These calculated values have been blurred a little, so none is exact.

Approximate DFT-r2SCAN | the La-N pair (La_{Hf}–N_{O}) in m-HfO2 (remark: La_Hf–N_O(+4) may not be converged; the host may rearrange around La_Hf–N_O(+3); the host may rearrange around La_Hf–N_O(+4)) | transition level above valence band (+4/+3) | -0.03 eV
The lowest energy found relative to the nearest pair (charge 0, 4.52 Å apart) that approximate DFT-r2SCAN assigns to the Ba-vacancy pair (Ba_{Hf}–V_{O}) in baddeleyite-type HfO2 is 2.3 eV.
Result for the vacancy-H pair (V_{S}–H_{i}) in 2H-WS2 (P6_3/mmc, hexagonal), approximate DFT-r2SCAN level, transition level above valence band (0/-1): about 1.4 eV.
Approximate DFT-HSE06 puts the metastable transition level below conduction band (-1/-2) for the Si-vacancy pair (Si_{As}–V_{As}) in cubic GaAs at about 0.30 eV.
With the approximate r²SCAN (VASP, relaxed) functional, the shift of the electron barrier for a-Zr0.50Si0.50/Si (contact sample 1, dopant: Ga_Si, plane 2, site 3, NN: 4 Si) works out to 0.10 eV.
The approximate DFT-r2SCAN number for the segregation energy at the deepest site of O-doped Pt at 700 K is about -0.69 eV.
For the electron barrier from the first layer into the second of Si1−xGex (x = 0.28125)/Si1−xGex (x = 0.125) on a (001) Si substrate, approximate HSE06 + SOC yields -0.22 eV.
The approximate DFT-HSE06 value of the migration barrier (in all three dimensions) for Ar diffusing interstitially in fluorite-type CaF2 (Fm-3m, cubic, q = 0) is about 0.7 eV.
System: Ar diffusing interstitially in rutile GeO2 (P4_2/mnm, tetragonal, q = 0); functional: approximate DFT-r2SCAN; migration barrier (along [0 0 1]): about 0.07 eV.
With exchange and correlation described by approximate DFT-r2SCAN, the migration barrier (within the (0 0 1) plane) for Zr diffusing interstitially in wurtzite ZnO (P6_3mc, hexagonal, q = +4) (remark: In r2SCAN another form that isn't compact lies up to 0.4 eV below the one that the barrier counts from) is 1.38 eV.
Note that the approximate DFT-r2SCAN activation energy of diffusion for V_{Al}-mediated Mn_{Al} diffusion in fcc Al (Fm-3m, cubic) is 1.9 eV.
Modelling a Mo Σ3(112) grain boundary with C at interstitial site 2 (3-fold supercell) with approximate r²SCAN (Ansatz, on a learned potential's structure, coarse mesh), one finds that the segregation energy per defect is about -1.49 eV.
Entry for F-43m indium phosphide (100) on top of I4/mmm Sr3Ti2O7(001): approximate r²SCAN+rVV10 with HSE06 band edges valence offset (film less substrate) = about 1.67 eV.
The approximate r²SCAN+rVV10 with HSE06 band edges electron barrier from the lower sheet into the upper for the WTeSe/PtSSe vdW heterojunction is about 0.00 eV.
The table lists the approximate DFT-r2SCAN binding energy (positive if they attract) (B_Mg(-1) + N_O(-1) → B_Mg–N_O(-2)) for the B-N pair (B_{Mg}–N_{O}) in MgO (Fm-3m, cubic) as about 1.40 eV.
Within approximate DFT-r2SCAN, the segregation energy at the deepest site for N-doped Ag at 400 K comes to about -0.4 eV.
